Zr3Sn on top of amorphous Al2O3; ML-r2SCAN (remark: a learned potential made the glass); W_sep (unrelaxed): 1.87 J m⁻²